Within ML-r²SCAN+rVV10, monolayer WSi2N4 on NbN(100) is found to have a unrelaxed work of separation of 0.57 J/m².
Within ML-r²SCAN+rVV10, the CoSi2(111)/monolayer MoSi2N4 contact is found to have a unrelaxed work of separation of 0.34 J/m².
monolayer ZrS3 on graphite was studied in ML-r²SCAN+rVV10, where its unrelaxed work of separation equals 0.32 J/m².
the VSe2/monolayer ZrSe2 contact was studied in ML-r²SCAN+rVV10, where its unrelaxed work of separation equals 0.27 J/m².